Calculated results with some random noise added

θ-Al2O3 in C2/m, Hf on Al's site next to N on O's site / approximate HSE06 / binding energy associated with Hf_Al(0) + N_O(-1) → Hf_Al–N_O(-1): 0.07 eV
bixbyite In2O3, Al at an In site next to Zn on the In site / approximate HSE06 / fixed-charge binding energy (q = 0): -0.07 eV
diamond cubic Si in Fd-3m, Te_Si substitution paired with an extra, interstitial silicon atom / approximate HSE06 (remark: the host may rearrange around Te_Si–Si_i(0)) / binding energy for all-neutral constituents: 2.28 eV
crystalline InGaZnO4, with Ga and Zn ordered in rows, Al on Zn's site next to Si on Ga's site / approximate HSE06 / binding energy for E_F pinned at the conduction band's bottom: -0.28 eV